Ti2GeSi (P-1, No. 2)
functional: ML-r2SCAN
plasma frequency: 2.3 eV